Approximate values from a learned model for possibly hypothetical materials (not calculations):

ML-HSE06 hybrid DFT run on Cs₈Rb₃Sr₃TlF₁₈ in C2/m finished: estimated band gap E_g = 6.02 eV
an ML model of an optimally tuned hybrid with spin-orbit coupling run on MgCdAs₄ in C2/m finished: estimated band gap E_g = 0.72 eV
ML-HSE06 hybrid DFT run on Rb3YbV2Se6O2 in P21 finished: estimated band gap E_g = 1.48 eV
ML-HSE06 hybrid DFT run on NiOH₂ in I4cm finished: estimated band gap E_g = 2.89 eV
ML-HSE06 hybrid DFT run on KCdGeH₃Br₂ in Pna2₁ finished: estimated band gap E_g = 3.82 eV
ML-HSE06 hybrid DFT run on Fe₅Ba(PO₄)₆ in P1 finished: estimated band gap E_g = 1.74 eV
ML-HSE06 hybrid DFT run on Na₄La₃BiTe₈ in R3̄m finished: estimated band gap E_g = 2.27 eV
ML-HSE06 hybrid DFT run on CaScIrO₆ in P2₁ finished: estimated band gap E_g = 0.99 eV
ML-HSE06 hybrid DFT run on Sr2YPtO6 in P21/c finished: estimated band gap E_g = 0.05 eV
an ML model of an optimally tuned hybrid with spin-orbit coupling run on FrNbO3 in Pmc21 finished: estimated band gap E_g = 4.56 eV
ML-DD-r2SCANH with spin-orbit coupling run on H₁₂C₉N₄O₈ in Cm finished: estimated band gap E_g = 5.58 eV
ML-GW (G0W0 from r2SCAN) run on CaIn2O4 in Pnma finished: estimated band gap E_g = 4.03 eV
ML-HSE06 hybrid DFT run on Rb₂AgO(NO₃) in P2₁ finished: estimated band gap E_g = 2.24 eV
an ML model of an optimally tuned hybrid with spin-orbit coupling run on Ag₂BiAlS₄ in Pmn2₁ finished: estimated band gap E_g = 2.06 eV
ML-DD-RSH-CAM with spin-orbit coupling run on InAlWO₆ in P321 finished: estimated band gap E_g = 5.34 eV
ML-HSE06 hybrid DFT run on La₂Th₂O₇ in Fd3̄m finished: estimated band gap E_g = 5.32 eV